# Estimates from a network trained on simulations for materials that may not exist

crystal  symmetry  system  theory  remark  ionization energy [eV]
rhombohedral potassium hexafluoroiridate(V)  R3̄  (011̄2) slab, from the bulk band edges  ML-HSE  -  8.62
monoclinic Rb₃GaO₃(110) surface  C2/m  from the bulk band edges  ML-r²SCAN  -  3.02
monoclinic AlGeS₃(310) surface  C2/m  from the bulk band edges  ML-r2SCAN+rVV10  -  6.20
cubic CeSbS(210) surface  P2₁3  from the bulk band edges  ML-r²SCAN  -  4.16
orthorhombic KCu₂PS₄(010) surface  Ama2  from the bulk band edges  ML-r²SCAN  -  4.31
cubic barium holmium niobate(111) surface  Fm3̄m  from the bulk band edges  ML-HSE  4f levels left out  3.69
cubic strontium selenide(100) surface  Fm3̄m  from the bulk band edges  ML-HSE  -  5.05
tetragonal Ca₂TeF₂(001) surface  I4/mmm  from the bulk band edges  ML-HSE  -  6.55
RbYRuO2F6  P21  (001) surface, from the bulk band edges  ML-r²SCAN  -  7.23
orthorhombic LuAsO₃(100) surface  Pnma  from the bulk band edges  ML-HSE  -  6.38
orthorhombic Be₂NOF₅(111) surface  P2₁2₁2₁  from the bulk band edges  ML-r2SCAN+rVV10  -  9.51
triclinic Bi₂TiTeO₈(102̄) surface  P1̄  from the bulk band edges  ML-HSE  -  7.26
orthorhombic CHOF₃(001) surface  Cmc2₁  from the bulk band edges  ML-r²SCAN  -  9.11
hexagonal Y₂TiO₅(202̄1) surface  P6̄  from the bulk band edges  ML-HSE  -  6.96
monoclinic Sr₃Tb₆MgGe₆Sb₂O₃₀(010) surface  P2₁/c  from the bulk band edges  ML-HSE  4f levels left out  7.78
rhombohedral ordered SrSe₀.₅S₀.₅(101̄7) surface  R3̄m  from the bulk band edges  ML-HSE  -  5.21
Ga2MgMoO6  C2/c  (100) surface, from the bulk band edges  ML-r2SCAN+U  -  6.47
triclinic SrBiVO₅(001) surface  P1  from the bulk band edges  ML-HSE  -  6.91
tetragonal LuZnSbO(102) surface  P4/nmm  from the bulk band edges  ML-HSE  -  4.01
monoclinic sodium selenite(102̄) surface  P2₁/c  from the bulk band edges  ML-HSE  -  6.22
monoclinic Sr₆Sc₂Y₄O₁₅(201) surface  C2  from the bulk band edges  ML-HSE  -  5.34
tetragonal SnZrS₄(100) surface  I4̄  from the bulk band edges  ML-HSE  -  7.09
orthorhombic Fr₃Rb₆GaAs₄(100) surface  Cmcm  from the bulk band edges  ML-r²SCAN  -  1.72
monoclinic ThSi₂O₆(112̄) surface  C2/c  from the bulk band edges  ML-r²SCAN  -  7.97
monoclinic KB₅O₇(OH)₂(100) surface  P2₁/c  from the bulk band edges  ML-HSE  -  8.30
tetragonal Li₃Rh₃WO₉(110) surface  P4/nmm  from the bulk band edges  ML-HSE  -  5.38
monoclinic Mn₂Ti₃SnO₁₂(001) surface  P2₁  from the bulk band edges  ML-HSE  -  8.20
KDyO2  R-3m  (0001) surface, from the bulk band edges  ML-r2SCAN+rVV10  4f levels left out  1.98
tetragonal MgAl₂GeN₄(101) surface  I4̄2m  from the bulk band edges  ML-r²SCAN  -  5.73
monoclinic Al₄As₂Se₃(100) surface  Cc  from the bulk band edges  ML-HSE  -  6.16
triclinic Cs(Y₂HO₄)(Y₂H₂O₄)·2H₂O(110) surface  P1̄  from the bulk band edges  ML-HSE  -  6.00
triclinic K₃Al(HPS₄)(PS₄)(SH)  P1̄  (001) slab, from the bulk band edges  ML-r²SCAN  -  5.54